Compound, Symmetry, System, Functional, Remark, E_vac − E_VBM [eV]
Ra2SiS4, "P21/m, #11", (10-1) surface plane, ML-r2SCAN+rVV10, -, 4.45
Nb2CuO6, "P-1, #2", (011) surface plane, ML-r2SCAN+U+rVV10, -, 7.88
MgCu2SiSe4, "Pmn21, #31", (010) surface plane, ML-r2SCAN+rVV10, -, 5.15
Ho2TeO6, "P42/mnm, #136", (100) surface plane, ML-DFT-r2SCAN, 4f levels left out, 7.29
Ga3In4Al9Sb16, "P-1, #2", (02-1) surface plane, ML-DFT-r2SCAN, -, 4.92
CaRaSiO4, "P21/c, #14", (010) surface plane, ML-DFT-r2SCAN, -, 5.03
RuGaO4, "P21/c, #14", (10-2) surface plane, ML-DFT-r2SCAN, -, 6.91
Sb2S2Se, R-3m, (01-15) surface, ML-r2SCAN+rVV10, -, 5.08
AlSbO4, "I41/a, #88", (114) surface plane, ML-DFT-r2SCAN, -, 7.64
La3AsSe3, R3c, (11-20) surface, ML-r2SCAN+rVV10, -, 4.73
Au2TcMg2Na5O8, "C2/m, #12", (11-2) surface plane, ML-DFT-r2SCAN, -, 3.35
CdMg2B30C6N24, "P-3, #147", (0001) surface plane, ML-DFT-r2SCAN, -, 4.70
CuRbTe3, "P-1, #2", (10-2) surface plane, ML-DFT-r2SCAN, -, 4.12
CaS2, "Cmmm, #65", (201) surface plane, ML-DFT-r2SCAN, -, 4.71
NaAg3TiTeSe3, P21, (100) surface, ML-r2SCAN+rVV10, -, 5.01
TaNa3O3S, "R3c, #161", (11-20) surface plane, ML-DFT-r2SCAN, -, 4.54